Estimates, from a fitted model

For each compound: ML-estimated E_g [electron volts]; ML-estimated thermal conductivity [W/m·K]; ML-estimated Debye temperature [K]; ML-estimated volume per atom [Å³]
Mn₀.₉₈Ag₀.₀₂Te is 1.59, 2.29, 190, 26.3
Rb0.4Cs0.6SbTe2 is 0.57, 0.485, 130, 39.8
P63 KBi3F10 is 4.52, 0.76, 240, 14.72
CeZn₂.₈₅Ba₀.₁₅P₃ is 0.46, 2.47, 330, 20.3
Sr2GdTbTe5 is 1.30, 0.78, 190, 33.8
CsH2(AsO3)3 is 4.78, 2.03, 310, 13.98
Ca₃Cd₂Br₂O₄ is 3.67, 2.51, 300, 17.50
AgBrIn₂S₃ is 2.02, 0.76, 190, 24.2